# Neural-network predictions for possibly hypothetical materials (not first-principles results)

## PtSrTeO₆ [Cmmm, no. 65]
ML-r2SCAN meta-GGA results
bulk modulus under hydrostatic loading: 106 GPa

## BaYO3 [R3]
ML-r2SCAN meta-GGA results
mh (∥ ab): 4.4 m₀

## Pt₃Sn₅U₂Ca₃ [C2/c, no. 15]
ML-r2SCAN meta-GGA results
magnetisation μ0M: 0.000 T

## La2Cu7Ge [P-4m2]
ML-r2SCAN meta-GGA results
Im ε_inter at ħω = 2 eV: 14.1

## Na4GeO4 [P-1], Ca on Na's site
ML-HSE06 hybrid DFT results
remark: further charges may be stable
donor ionization energy (+/0): 0.13 eV

## W₂ZrO₈ [Pmn2₁, no. 31]
ML-r2SCAN meta-GGA results
maximum thickness-mode electromechanical coupling coefficient k_t²: 3.54 %

## Nb₂Rh [P-3m1, no. 164]
ML-DFT (PBEsol) results
ρ_calc: 9.9 g/cm³

## Al₄RhMgSi₂ [P4/mmm, no. 123]
ML-r2SCAN meta-GGA results
Im ε_inter at ħω = 1 eV: 27.8

## Rb₂Te₂ [Pbam, no. 55]
ML-r²SCAN shifted to the HSE06 gap results
refractive-index anisotropy at 589 nm: 1.08

## ZrLu₂CaTe₆ [C2/m, no. 12]
ML-r²SCAN+rVV10 shifted to the HSE06 gap results
n at 589 nm: 3.83

## AlFe₁₁Y [C2/m, no. 12]
ML-r2SCAN meta-GGA results
shear sound velocity: 3.11 km/s

## AlCr₃C₂ [P6₃/mmc, no. 194]
ML-r2SCAN meta-GGA results
reflectance (λ = 650 nm): 49.3 %

## Ga₄In₂Hf [Immm, no. 71]
ML-r2SCAN meta-GGA results
solar absorptivity of the opaque material: 30.1 %

## Al₃Y₈Te₄Se [P4/mbm, no. 127]
ML-r²SCAN+rVV10 results
Im ε_inter at ħω = 3 eV: 7.61

## o-Cu₅CsS₃
ML-r²SCAN with spin–orbit coupling results
valence-band spin-splitting coefficient α: 0.0000 eV Å

## CeCoO₂ [R-3m, no. 166]
ML-r2SCAN meta-GGA results
energy change from FM to the most stable non-FM ordering: -5 meV per magnetic atom